# A fitted model's guesses for possibly hypothetical materials (not first-principles results)

Within ML-HSE06 + spin-orbit coupling, GaAs0.3125P0.6875/In0.0625Al0.9375As on GaAs0.875P0.125(001) (remark: this method failed a lab check) is found to have a hole barrier from the first layer into the second of 0.26 eV.
Ag₄Ni₃Sn₃Sb₂O₁₆ in Cm was studied in ML-HSE06, on the structure from r²SCAN+U, where its electronic permittivity equals 3.99.
a GaAs₀.₁₂₅P₀.₈₇₅/GaAs₀.₉₃₇₅Sb₀.₀₆₂₅ heterostructure on Al₀.₅₆₂₅Ga₀.₄₃₇₅As(110) was studied in ML-HSE06 + spin-orbit coupling (remark: this method failed a lab check), where its hole barrier from the first layer into the second equals -0.39 eV.
Within ML-r2SCAN, a (100)-oriented surface of KBaBiNbO₆ in F4̄3m is found to have a surface energy of 0.70 J/m2.